Machine-learning estimates, not calculations

surrogate r2SCAN+rVV10 gives Cmcm ZrTe5(010) with a P6_3/mmc Lu(0001) overlayer a work per unit area to separate the interface into two free surfaces of 1.86 J/m².
surrogate r2SCAN+rVV10 predicts that P4_2/mmc PtS(101) with a Fm-3m YN(100) overlayer has a work per unit area to separate the interface into two free surfaces of 1.45 J/m².
surrogate r2SCAN+rVV10 predicts that Fddd TiSi2(010) with an Im-3m Nb(100) overlayer has a work per unit area to separate the interface into two free surfaces of 4.02 J/m².
surrogate r2SCAN+rVV10 predicts that Fm-3m Ir(100) with a P4/mmm FePt(001) overlayer has a work per unit area to separate the interface into two free surfaces of 7.35 J/m².
surrogate r2SCAN+rVV10 gives I4/mmm In(110) with a P6/mmm VB2(10-12) overlayer a work per unit area to separate the interface into two free surfaces of 2.49 J/m².
surrogate r2SCAN+rVV10 gives R-3m Sb(0001) with a R-3m Bi(01-12) overlayer a work per unit area to separate the interface into two free surfaces of 0.36 J/m².
surrogate r2SCAN+rVV10 predicts that P6_3/mmc TaS2(0001) with a P4_2/nmc Nb4O5(201) overlayer has a work per unit area to separate the interface into two free surfaces of 1.69 J/m².
surrogate r2SCAN+rVV10 gives R-3m B6O(01-12) with a P4/mmm MnAl(201) overlayer (remark: this method failed a lab check: work of separation) a work per unit area to separate the interface into two free surfaces of 2.92 J/m².
surrogate r2SCAN+rVV10 gives Pm-3m HoHg(110) on P6/mmm MgB2(10-11) a work per unit area to separate the interface into two free surfaces of 2.21 J/m².
surrogate r2SCAN+rVV10 gives Pm-3m SrTiO3(100) with a Fd-3m Si(110) overlayer a work per unit area to separate the interface into two free surfaces of 1.52 J/m².
surrogate r2SCAN+rVV10 gives P42/nmc HgI2(001) on R-3m ScAlCO(01-12) a work per unit area to separate the interface into two free surfaces of 0.46 J/m².
surrogate r2SCAN+rVV10 gives Fm-3m Au(111) with a Pm-3m TaIr3(111) overlayer a work per unit area to separate the interface into two free surfaces of 3.23 J/m².
surrogate r2SCAN+rVV10 gives Pnma TiSi(110) with a C2/m Hf2Te(001) overlayer a work per unit area to separate the interface into two free surfaces of 1.47 J/m².
surrogate r2SCAN+rVV10 gives Pm-3m NiAl(110) on P6/mmm NbAu2(11-20) a work per unit area to separate the interface into two free surfaces of 3.7 J/m².
surrogate r2SCAN+rVV10 gives Pm-3m PrHg(100) with an Im-3m Mo(100) overlayer a work per unit area to separate the interface into two free surfaces of 3.23 J/m².
surrogate r2SCAN+rVV10 predicts that the Pt(111)/HfSi2(101) (C49 type) interface (remark: this method has passed no lab check, and failed one on pairs that react) has a reversible work per unit area to separate the interface into two free surfaces of 4.28 J/m².
surrogate r2SCAN+rVV10 predicts that R-3m RbLaS2(10-14) with a Fm-3m InTe(100) overlayer (remark: this method failed a lab check: work of separation) has a work per unit area to separate the interface into two free surfaces of 0.64 J/m².
surrogate r2SCAN+rVV10 predicts that the NiAl(110)/Bi2O3(−101) (bismite type) interface (remark: this method failed a lab check: a work of adhesion's change between two substrates) has a reversible work per unit area to separate the interface into two free surfaces of 1.06 J/m².
surrogate r2SCAN+rVV10 gives R-3c Al2O3(11-23) with an I4/mmm TiGa3(112) overlayer (remark: this method failed a lab check: work of separation) a work per unit area to separate the interface into two free surfaces of 1.33 J/m².
surrogate r2SCAN+rVV10 predicts that Fm-3m Rh(110) on Pna21 LiB3O5(100) (remark: this method failed a lab check: work of separation) has a work per unit area to separate the interface into two free surfaces of 0.89 J/m².
surrogate r2SCAN+rVV10 predicts that I4/mmm RbAgO(110) with a R-3c Al2O3(11-23) overlayer has a work per unit area to separate the interface into two free surfaces of 1.04 J/m².
surrogate r2SCAN+rVV10 gives Fm-3m PtSn2(111) on R-3m Ba2NF(0001) (remark: this method failed a lab check: work of separation) a work per unit area to separate the interface into two free surfaces of 0.63 J/m².
surrogate r2SCAN+rVV10 gives the Na(110)/Y2SiO5(001) (X2 oxyorthosilicate type) interface (remark: this method failed a lab check: a work of adhesion's change between two substrates) a reversible work per unit area to separate the interface into two free surfaces of 0.72 J/m².
surrogate r2SCAN+rVV10 predicts that Pm-3m ScPt(110) with an I4_1md TaAs(103) overlayer has a work per unit area to separate the interface into two free surfaces of 2.15 J/m².